These notes report only estimates from a machine-learned model of what the named methods would give, not calculations or measurements. Some random noise has been added.

For the binding energy (energy released when two neutral defects form a neutral pair) for the first-neighbour pair formed by P occupying one W site and the N interstitial in bulk 2H-WS2, the ML-HSE06 value is 1.00 eV.
Estimated pair binding strength (energy by which the neutral pair lies below its separate neutral constituents) for the nearest-neighbour pair of Pd occupying one B site and Si occupying one N site in bulk hexagonal BN (ML-HSE06): 4.76 eV.
The entry for monolayer MoSe2 containing substitutional Na on the Mo site and the As-on-Mo substitution as nearest neighbours records the ML-HSE06 binding energy (drop in energy from two distant neutral defects to one neutral pair) as 0.8 eV.
The ML-HSE06 value of the pairwise binding energy for InGaZnO4 with the Ba-on-Zn substitution sitting right next to the Ta interstitial (remark: all defects neutral) is about 0.40 eV.
The neutral-state binding energy that ML-HSE06 assigns to an extra Li atom between lattice sites and the H_i defect in adjacent positions in the bulk 2H-WS2 lattice is 0.6 eV.
Note that the ML-HSE06 binding energy (cost of moving the two defects far apart, all species neutral) for Sr at a site normally held by Si paired with the Te_N substitutional defect at nearest-neighbour distance in β-Si3N4 is 8.33 eV.
Going by ML-HSE06, the defect binding energy (pair and separate parts all uncharged, positive means bound) for the first-neighbour pair formed by one Co atom adsorbed on the sheet and the Ag adatom in monolayer WS2 should be 1.2 eV.
The ML-HSE06 functional places the binding energy (energy released when two neutral defects form a neutral pair) for one Fe atom in place of a host Ce atom next to Ga substituting for Ce in fluorite CeO2 at 1.32 eV.
Estimated neutral complex binding energy for the first-neighbour pair formed by La on the Mo sublattice and one Ag atom adsorbed on the sheet in monolayer MoS2 (ML-HSE06): 2.05 eV.
